Estimates, from a fitted model

# ML-estimated modulus of rigidity [GPa]
As2H12Mn 8.2
B2Fe13Y3 63
As2HgMg9P6Sn 29.9
Li2Co(MoO4)2 34.7
CaAl0.9In0.1Si 34.7
Fe2.925Ca0.081Mg0.069Al1.9Si2.7Ge0.3O12 94
CoGeTm 64
Mn5Sn2 (Ibam) 39.6
N2Sr3 27.1
GaMnPt2 48.3
LiP15 19.2
Zn2O 25.4
K14Mn2MoO12 14.4
Ge2N2S 51
MnSi2 119
Eu0.88La0.12FeAs2 39.6
C2GeMo5 124
GeCo0.3Rh0.7 70
Fe0.94Co0.06 77
NaBC2O6 24.5
Sr0.14Cd0.86F2 29.7
C4Mn2Mo 121
CsCuF3 (Pnma) 15.7
CrLa2LuO6 83
Ni2O2TiZn 66
PNO4 12.7
ScTi3Sn 46.7
Al6As (R-3m) 36.9
Ag3Ba4Si20 35.9
Mo2Sc 57
Co2Zn3 54
FeHfTi 46.2